# ML estimates for materials that may not exist (not calculations)

[ML-HSE] Na16Pa3Ti2Ag15O27 [P-3m1, No. 164]: estimated band gap = 2.73 eV
[ML-HSE] Zn2SrMoO6 [P-1]: estimated band gap = 3.97 eV
[ML-HSE06+D3] CuGaSnS4 [Imma, No. 74]: estimated band gap = 1.38 eV
[ML-HSE] CuZr2N3 [Immm, No. 71]: estimated band gap = 1.08 eV
[ML-HSE] NpP2IO8 [P-1, No. 2]: estimated band gap = 1.68 eV
[ML-HSE] SnSi3O4 [R3m, No. 160]: estimated band gap = 2.46 eV
[ML-HSE] Cd2GaF7 [C2/m]: estimated band gap = 5.61 eV
[ML-HSE] Rb4MgV2Ge2Te2Se7 [C2/m, No. 12]: estimated band gap = 1.58 eV
[ML-HSE] Ba4OsN4 [P-1, No. 2]: estimated band gap = 0.30 eV
[ML-HSE] CsLuS4 [P4/nbm, No. 125]: estimated band gap = 1.97 eV
[ML-GW (G0W0@r2SCAN)] PdHf2O6 [I-42m, No. 121]: estimated band gap = 2.49 eV
[ML-HSE] LiVO3 [Pnma]: estimated band gap = 4.46 eV
[ML-HSE] YbMnSn2W6S12 [Pmm2]: estimated band gap = 0.22 eV
[ML-HSE] Sr4Si2Pd3C2 [P1]: estimated band gap = 0.00 eV
[ML-HSE] Y11Mg4O26 [P-1]: estimated band gap = 1.53 eV
[ML-HSE] Ca4Hf3NpN8 [R-3m, No. 166]: estimated band gap = 0.97 eV
[ML-HSE] YbHo2Te2Se2 [Pnma, No. 62] (remark: 4f levels left out): estimated band gap = 1.29 eV
[ML-HSE] K3U3Fe6AuI6Cl18 [C2, No. 5]: estimated band gap = 2.22 eV
[ML-HSE06+D3] ZrI2 [P63/mmc]: estimated band gap = 0.80 eV
[ML-HSE] Rb2Y2NpS6 [C2/m, No. 12]: estimated band gap = 3.00 eV
[ML-HSE] Ba2Au4GeSi3 [P-4m2]: estimated band gap = 0.00 eV
[ML-HSE] Cr3RhO8 [R-3m, No. 166]: estimated band gap = 0.04 eV
[ML-HSE] Sr4La6Sn5S9O14 [P21, No. 4]: estimated band gap = 3.29 eV
[ML-HSE] TiMoCo2Ge2 [P-4m2]: estimated band gap = 0.99 eV
[ML-HSE] CaMo2O4 [P-1, No. 2]: estimated band gap = 1.66 eV
[ML-HSE] MgAl2Ta2O9 [Cc, No. 9]: estimated band gap = 5.14 eV
[ML-HSE] iridium tetrafluoride [Cmmm, No. 65]: estimated band gap = 1.83 eV
[ML-HSE] Rb2BiNpO6 [Fm-3m, No. 225]: estimated band gap = 2.23 eV
[ML-HSE] BaZrCl6 [C2/c, No. 15]: estimated band gap = 4.69 eV
[ML-HSE] nickel(II) iodate [Pa-3, No. 205]: estimated band gap = 4.59 eV
[ML-HSE] Cu3Sc2S6 [I-42d, No. 122]: estimated band gap = 0.00 eV
[ML-HSE] Fe2As3P [Pm, No. 6]: estimated band gap = 1.12 eV